Estimates, from a fitted model

Table. ML-estimated minimum direct gap [eV].
ReNCl: 1.7
CrS3: 1.3
RbNb0.98Mn0.02O3: 3.6
Y0.3As1.7Se3: 1.2
Tm0.96Tb0.04SrCuTe3: 1.4
HoAs3In3P: 1.1
As0.12P0.88: 1.2
Ca4Br6O: 6.4